ML-r2SCAN meta-GGA predicts that Ba3 O10 Pt1 Y2 Zn2 (space group #12) (remark: without LO-TO splitting) has a highest Γ-point phonon frequency of 664 cm⁻¹.
ML-r2SCAN meta-GGA gives Cr3 Fe4 Ta4 W3 (space group #62) a predicted E_gap of 0.00 eV.
ML-r2SCAN meta-GGA predicts that Ca6CuGa5 (space group Cmmm) has a Drude plasma energy ħΩ_p of 5.23 eV.
ML-r2SCAN meta-GGA predicts that a single tantalum impurity atom in fcc Ag has an enthalpy of solution from the pure element of 2.21 eV.